However they are worded, all statements below give machine-learned estimates of the named method's results, not calculations or measurements. Some random noise has been added.

We report the ML-predicted DFT-r2SCAN segregation energy (minimum dopant energy over interface sites minus its energy within the semiconductor) for sodium at an interstitial site at the interface that Ge(110) forms with FeGe (remark: an idealized interface) as about -1.5 eV.
For substitutional phosphorus at the junction of Ni3Sn4 and Si(111) (remark: an idealized interface), we find the ML-predicted DFT-r2SCAN segregation energy per atom (most stable interface position minus a position inside the semiconductor) to be -0.9 eV.
With the ML-predicted DFT-r2SCAN functional, the segregation energy (best interface site versus semiconductor bulk, negative values favour pile-up) for a substitutional indium atom at the interface between V5Si3 (relaxed from COD 1539602) and SiGe(100) (remark: an idealized interface) works out to -0.18 eV.
If you need the segregation energy (dopant energy at the best interface site minus that inside the semiconductor) for magnesium substituting for Si at the Hf3Si2 (U3Si2 type)/Si(111) interface (remark: an idealized interface), ML-predicted DFT-r2SCAN gives about -2.6 eV.
Based on ML-predicted DFT-r2SCAN, the best-site segregation energy (interface minus semiconductor interior) for substitutional indium at the junction of a-TiO2 and Si(100) (remark: an idealized interface; a learned potential made the glass) is estimated at -0.2 eV.
Result for AuCu on Ge(100) with zinc occupying one Ge site at the interface (remark: an idealized interface), ML-predicted DFT-r2SCAN level, bulk-to-interface transfer energy (dopant energy at the best interface site minus that in the semiconductor): -0.7 eV.
[ML-predicted DFT-r2SCAN] The segregation energy (best interface site versus semiconductor bulk, negative values favour pile-up) for the W_i defect where Ta (bcc) meets Ge(110) (remark: an idealized interface) is -3.5 eV.
We report the ML-predicted DFT-r2SCAN segregation energy (minimum dopant energy over interface sites minus its energy within the semiconductor) for a single nitrogen interstitial at the junction of PtGe and Si(100) (remark: an idealized interface) as about -2.4 eV.
For reference, the ML-predicted DFT-r2SCAN solute segregation energy (energy with the dopant at its preferred interface site less that with it in the semiconductor) for lithium at an interstitial site where Mo2B meets Si(100) (remark: an idealized interface) is about -0.53 eV.
At the ML-predicted DFT-r2SCAN level, the interface segregation energy (lowest-energy interface site minus semiconductor bulk site) for a single titanium interstitial where ZrOs (relaxed from COD 1523503) meets Si(100) (remark: an idealized interface) is about -1.45 eV.
In the ML-predicted DFT-r2SCAN description of substitutional aluminum on the Si site where BaSi meets Si(100) (remark: an idealized interface), the interfacial dopant segregation energy is -1.0 eV.
Result for one zirconium atom in an interstitial position at the interface between PdCoO2 and Si(111) (remark: an idealized interface), ML-predicted DFT-r2SCAN level, interfacial segregation energy (energy at the preferred interface site, taking the semiconductor interior as zero): -3.1 eV.
For an interstitial chromium atom in the interfacial region of Zn/Ge(100) (remark: an idealized interface), the interface segregation energy expected from ML-predicted DFT-r2SCAN is -2.14 eV.
Evaluating the minimum segregation energy (interface minus semiconductor interior, at the most favourable site) for the Li_i defect at the interface that SiGe3(001) forms with a-Hf0.7Ga0.3O1.85 (remark: an idealized interface; a learned potential made the glass) with ML-predicted DFT-r2SCAN gives -2.4 eV.
